# Machine-learning estimates for known or invented materials (not first-principles results)

1. alpha-chromium metal, dilute-limit Hf incorporation: ML-r2SCAN heat of solution from its element 1.44 eV
2. Hf in P63/mmc, dilute Co solute: ML-r2SCAN heat of solution from its element 1.07 eV
3. Ga in P63/mmc, dilute La solute: ML-r2SCAN heat of solution from its element -0.63 eV
4. body-centered tetragonal indium, dilute-limit Si incorporation: ML-r2SCAN heat of solution from its element 1.24 eV